Machine-learning estimates, not calculations

1. Sr2Si(100) [Pnma] with a MoO2(001) [P4_2/mnm] overlayer: estimated r2SCAN+rVV10 (remark: this method failed a lab check: work of separation) work of separation W_sep 1.67 J/m2
2. PtSn2(110) [Fm-3m] with a MoP(0001) [P-6m2] overlayer: estimated r2SCAN+rVV10 work of separation W_sep 3.39 J/m2
3. YSe(100) [Fm-3m] with an AuSn(10-11) [P6_3/mmc] overlayer: estimated r2SCAN+rVV10 work of separation W_sep 1.35 J/m2
4. VFeSb(110) [F-43m] with a GdScO3(001) [Pnma] overlayer: estimated r2SCAN+rVV10 work of separation W_sep 2.41 J/m2
5. ScNiSb(110) [F-43m] with a Ru(10-10) [P6_3/mmc] overlayer: estimated r2SCAN+rVV10 (remark: this method failed a lab check: work of separation) work of separation W_sep 3.61 J/m2
6. ZrRh3(100) [Pm-3m] with a MoN(10-10) [P6_3mc] overlayer: estimated r2SCAN+rVV10 work of separation W_sep 4.46 J/m2
7. Sn(101) [I4_1/amd] with a CrO2(101) [P4_2/mnm] overlayer: estimated r2SCAN+rVV10 work of separation W_sep 1.19 J/m2
8. CaZrO3(010) [Pnma] with a Ni3S2(01-12) [R32] overlayer: estimated r2SCAN+rVV10 (remark: this method failed a lab check: work of separation) work of separation W_sep 1.41 J/m2
9. PtCoO2(01-12) [R-3m] with a LaZn5(10-10) [P6/mmm] overlayer: estimated r2SCAN+rVV10 work of separation W_sep 2.77 J/m2
10. BiInO3(100) [Pna2_1] with a CaAg(001) [Cmcm] overlayer: estimated r2SCAN+rVV10 (remark: this method failed a lab check: work of separation) work of separation W_sep 2.09 J/m2
11. AlTaO4(010) [Pbcn] with a BaMoO3(111) [Pm-3m] overlayer: estimated r2SCAN+rVV10 (remark: this method failed a lab check: work of separation) work of separation W_sep 1.85 J/m2
12. Fm-3m CoSi2(110) on P-31m BaSb2O6(10-12): estimated r2SCAN+rVV10 (remark: this method failed a lab check: work of separation) work of separation W_sep 1.85 J/m2
13. RbLuSe2(10-11) [R-3m] with a ZrAl3(001) [I4/mmm] overlayer: estimated r2SCAN+rVV10 (remark: this method failed a lab check: work of separation) work of separation W_sep 0.4 J/m2
14. NaCl(110) [Fm-3m] with a NbIr3(110) [Pm-3m] overlayer: estimated r2SCAN+rVV10 (remark: this method failed a lab check: work of separation) work of separation W_sep 1.18 J/m2
15. P6/mmm CoSn(10-10) on Fd-3m C(111): estimated r2SCAN+rVV10 (remark: this method failed a lab check: work of separation) work of separation W_sep 4.5 J/m2
16. Pm-3m CoGa(111) on P4/mmm BaNb4O6(001): estimated r2SCAN+rVV10 work of separation W_sep 1.97 J/m2